Task: estimate the ML-DFT-r2SCAN result for Er on CdTe(001).
Answer: areal energy density of the interface -1.7 J m-2

Q: What does ML-r2SCAN+rVV10 with HSE06 band edges give for Fe(110) deposited on tetragonal zirconia-type HfO₂(001)?
A: The Ec − EF at the interface is 1.8 eV.

Q: What does ML-r2SCAN+rVV10 give for PdSiSe3 [Cmmm]?
A: The effective mass of electrons is 0.5 m_0.

Q: What does ML-r2SCAN+rVV10 with HSE06 band edges give for a cubic Au(111) contact on tetragonal Cu₂ZnSiTe₄(001) (remark: this method failed a lab check)?
A: The Ec − EF at the interface is 0.5 eV.

Q: What does ML-DFT-r2SCAN give for the V₂AlC/InAs(100) metal-semiconductor junction?
A: The areal energy density of the interface is 0.6 J m-2.

Task: estimate the ML-DFT-PBEsol result for a (110)-oriented orthorhombic BaLu₂S₄ surface [Pnma].
Answer: ionization potential (IP) 5.2 eV

Task: estimate the ML-DFT-r2SCAN result for a-SiO₂/a-HfO₂ (oxide layer: 75% U + 25% Al) (remark: a learned potential made the glass; this method failed a lab check; the HfO2 is largely crystalline).
Answer: Vt shift -0.12 V

Task: estimate the ML-DFT-r2SCAN result for tetragonal MnCuBe₂ [P4bm].
Answer: ΔEf -0.1 eV atom⁻¹

Task: estimate the ML-DFT-r2SCAN result for cubic CoPt₇ [Fm-3m].
Answer: ωp 6.6 eV

Q: What does ML-r2SCAN+D3 give for amorphous Al₁₁Te₁₂Se₃S₇₄ (remark: a learned potential made the glass)?
A: The estimated bandgap without tail states is 1.4 eV.

Task: estimate the ML-r2SCAN+rVV10 result for hexagonal MnTe(0001) on top of cubic LaP(100), coincidence cell 2 (remark: this method failed a lab check).
Answer: work of separation 0.5 J m-2

Task: estimate the ML-r2SCAN+rVV10 result for Ti(0001)/single-layer Sb₂Te₃.
Answer: work of separation without relaxation 4.0 J m-2